# Surrogate-model predictions for materials that may not exist

Formula, Symmetry, Case, Functional, Remark, Result
ScTeCl, Pmmn, -, ML-r2SCAN+rVV10, without LO-TO splitting, ω_max(Γ) 300 cm^-1
ordered Al₁.₅Ga₀.₅O₃, R3̄, point defect V(O), ML-HSE06 hybrid DFT, further charges may be stable, donor level (0/+) above E_v 3.95 eV
"interface of PbTiO₃ with AgNbO₃, pseudomorphic on LSAT(001)", -, -, an ML model of a dielectric-dependent hybrid + spin-orbit coupling, this method failed a lab check, valence band discontinuity ΔE_v (positive if higher in the first layer) 0.25 eV
LiRa₂ReO₆, Fm3̄m, -, ML-r2SCAN meta-GGA, -, "lattice contribution to the thermal conductivity at 300 K (directional average, single isotope per element, r2SCAN + BTE) 2.73 W/(m K)"
La2SiO5, P21/c, "interstitial H, in the growth that favours it most", ML-r2SCAN with HSE06 band edges, further charges may be stable, formation energy (E_F = E_g/2) 1.06 eV
Sc8MnIn8Se10, R-3m, -, ML-r2SCAN+rVV10, -, shear modulus 29.0 GPa
NaSiTeO₃F₃(011̄2), R3̄, from the bulk band edges, ML-HSE06 hybrid DFT, -, IP 8.04 eV
Na4Al2SnSb2P2, P-1, -, ML-HSE06 hybrid DFT, -, estimated band gap 1.29 eV
Y₁₂Ti₃SnH₁₂O₃₂, P1, -, ML-HSE06 hybrid DFT, -, estimated band gap 4.97 eV
cubic CaO(100)/cubic MgSe₂(100) junction, -, -, ML-r2SCAN+rVV10 with HSE06 band edges, -, valence band discontinuity ΔE_v (positive if higher in the film) 0.15 eV
Be₄Sb₂Te₃, I4₁/amd, "point defect V(Sb)⁰, Sb-rich", ML-r2SCAN+rVV10, -, defect formation enthalpy ΔH_f 2.65 eV
amorphous SiO₂/HfO₂ stack with an oxide layer whose cations are 50% molybdenum and 50% promethium, -, -, ML-r2SCAN meta-GGA, a learned potential made the glass; this method failed a lab check; the HfO2 is largely crystalline, ΔV_th -0.354 V